Machine-learning estimates, not calculations

## α-quartz SiO2, B_Si-Hf_Si associate
ML-predicted hybrid DFT (HSE06) results
remark: shallow levels aren't counted
E_c − ε(0/−): 5.68 eV

## ZnGaInO4 (P2/m), Na_Ga-Sn_In associate, ordered alloy
ML-predicted hybrid DFT (HSE06) results
E_bind for E_F at midgap (> 0 is attractive): 0.7 eV